1. La4MgTaZnGa3N10 (P1, triclinic): ML-r²SCAN rigidity modulus 58 GPa